Estimates for ideal, clean interfaces

When Cmcm ScGe(001) on Pnnm In4Se3(010) is calculated with estimated r2SCAN+rVV10 (remark: this method failed a lab check: work of separation), the W_sep is 0.62 J m-2.
When Fm-3m Ni(110) on Fm-3m Rb2SnCl6(110) is calculated with estimated r2SCAN+rVV10 (remark: this method failed a lab check: work of separation), the W_sep is 1.31 J m-2.
We ran estimated r2SCAN+rVV10 on P213 RuSi(100) on P42/mnm ZnSb2O6(100) and found that its W_sep is 2.52 J m-2.
When hexagonal CuS (0001)/rhombohedral Ba₃As₂O₈ (0001) is calculated with estimated r2SCAN+rVV10 (remark: this method failed a lab check: work of separation), the W_sep is 0.55 J m-2.